Surrogate-model predictions for possibly hypothetical materials (not calculations):

Zn(0001) on Ca-ended CaSnO3(010) (orthorhombic perovskite structure) by ML-r²SCAN+rVV10 with HSE06 band edges => ΦBn 0.59 eV
Re(0001) on YOF(0001) (rhombohedral oxyfluoride structure) by ML-r²SCAN+rVV10 with HSE06 band edges => ΦBn 2.97 eV
NiAl(110) on a LaGaO3(120) (orthorhombic perovskite structure) substrate by ML-r²SCAN+rVV10 with HSE06 band edges => ΦBn 2.13 eV
Ag(111) on a BaO(110) (rock salt structure) substrate by ML-r²SCAN+rVV10 with HSE06 band edges => ΦBn 1.29 eV
Ce(001) on a ZrSiO4(101) (zircon structure) substrate by ML-r²SCAN+rVV10 with HSE06 band edges => ΦBn 1.68 eV
Y(0001) on LaGaO3(010) (orthorhombic perovskite structure) by ML-r²SCAN+rVV10 with HSE06 band edges => ΦBn 1.63 eV
K(110) on a Hf-terminated SrHfO3(010) (orthorhombic perovskite structure) substrate by ML-r²SCAN+rVV10 with HSE06 band edges => ΦBn 0.78 eV
Cu(001) on a MgGa2O4(001) (spinel structure) substrate by ML-r²SCAN+rVV10 with HSE06 band edges => ΦBn 1.44 eV
Pt(111) on a ScN(001) (rock salt structure) substrate by ML-r²SCAN+rVV10 with HSE06 band edges => ΦBn 0.15 eV
Al(001) on Mg-ended KMgF3(001) (cubic perovskite structure) by ML-r²SCAN+rVV10 with HSE06 band edges => ΦBn 3.97 eV
Os(0001) on a LaAlO3(10−14) (rhombohedral perovskite structure) substrate by ML-r²SCAN+rVV10 with HSE06 band edges => ΦBn 1.89 eV
Sn(100) on WO3(010) (monoclinic tungsten trioxide structure) by ML-r²SCAN+rVV10 with HSE06 band edges => ΦBn 0.01 eV
V(110) on a SrO(110) (rock salt structure) substrate by ML-r²SCAN+rVV10 with HSE06 band edges => ΦBn 0.50 eV
Re(0001) on a ThO2(111) (fluorite structure) substrate by ML-r²SCAN+rVV10 with HSE06 band edges => ΦBn 2.26 eV
In(101) on a Sr2TiO4(001) (K2NiF4 structure) substrate by ML-r²SCAN+rVV10 with HSE06 band edges => ΦBn 0.29 eV
CoAl(110) on an YTaO4(010) (M′-fergusonite structure) substrate by ML-r²SCAN+rVV10 with HSE06 band edges => ΦBn 1.10 eV
Rh(001) on InTaO4(010) (wolframite structure) by ML-r²SCAN+rVV10 with HSE06 band edges => ΦBn 2.00 eV
Fe(110) on MgO(110) (rock salt structure) by ML-r²SCAN+rVV10 with HSE06 band edges => ΦBn 2.78 eV
RuAl(110) on an YAlO3(100) (orthorhombic perovskite structure) substrate by ML-r²SCAN+rVV10 with HSE06 band edges => ΦBn 3.28 eV
In(101) on a Ga2O3(100) (β-gallia structure) substrate by ML-r²SCAN+rVV10 with HSE06 band edges => ΦBn 0.29 eV
Os(0001) on a LaAlO3(11−20) (rhombohedral perovskite structure) substrate by ML-r²SCAN+rVV10 with HSE06 band edges => ΦBn 1.89 eV
Zn(0001) on a Na2O(111) (antifluorite structure) substrate by ML-r²SCAN+rVV10 with HSE06 band edges => ΦBn 1.70 eV
Fe(110) on a LaOCl(001) (matlockite structure) substrate by ML-r²SCAN+rVV10 with HSE06 band edges => ΦBn 1.55 eV
Au(001) on an AlN(11−20) (wurtzite structure) substrate by ML-r²SCAN+rVV10 with HSE06 band edges => ΦBn 3.32 eV
Ir(111) on Sc2O3(110) (bixbyite structure) by ML-r²SCAN+rVV10 with HSE06 band edges => ΦBn 2.77 eV
Ce(001) on HfO2(100) (polar orthorhombic hafnia structure) by ML-r²SCAN+rVV10 with HSE06 band edges => ΦBn 1.42 eV
Rh(001) on a KMgF3(110) (cubic perovskite structure) substrate by ML-r²SCAN+rVV10 with HSE06 band edges => ΦBn 3.84 eV
Hf(0001) on a LiYF4(112) (scheelite structure) substrate by ML-r²SCAN+rVV10 with HSE06 band edges => ΦBn 3.26 eV
Pt(001) on a NaTaO3(001) (orthorhombic perovskite structure) substrate by ML-r²SCAN+rVV10 with HSE06 band edges => ΦBn 0.96 eV
Tl(0001) on BeAl2O4(101) (olivine structure) by ML-r²SCAN+rVV10 with HSE06 band edges => ΦBn 4.35 eV
Mo(110) on a C(001) (diamond structure) substrate by ML-r²SCAN+rVV10 with HSE06 band edges => ΦBn 4.25 eV
Tl(0001) on a Ga2O3(010) (β-gallia structure) substrate by ML-r²SCAN+rVV10 with HSE06 band edges => ΦBn 1.15 eV